Please note that all values here are machine-learned estimates of the indicated method's results, not actual calculations or measurements. Some random noise has been added.

According to ML-predicted r2SCAN, the relaxed interfacial work of separation for the Pd(111)-on-tugarinovite-type MoO2(-101) interface carrying 6.2 F atoms per square nanometre (remark: not checked against measurements) equals 0.81 J/m².
With the ML-predicted r2SCAN+rVV10 functional, the work of separation after relaxation for MoSi-ended A15-type Mo3Si(001) covered first with B at 1.08 monolayer coverage and then with In(101) (remark: this method has passed no lab check, and failed one on pairs that react) works out to about 1.5 J/m².
For the interfacial work of separation for Rh(001) on orthorhombic perovskite-type CaTiO3(100) with H at 11.1 atoms per nm² trapped beneath the film (remark: not checked against measurements), the ML-predicted r2SCAN value is 0.46 J/m2.
[ML-predicted r2SCAN] The relaxed work of separation (impurity left on the energetically preferred surface) for the TiAl(101)-on-ZrO2(210) (polar orthorhombic hafnia structure) interface carrying 3/4 ML of H (remark: not checked against measurements) is 0.99 J/m2.
For reference, the ML-predicted r2SCAN relaxed work of separation for the Rh(111)/lithium niobate-type LiTaO3(10-10) stack with F at a coverage of 0.42 ML between the layers (remark: not checked against measurements) is 1.2 J/m².
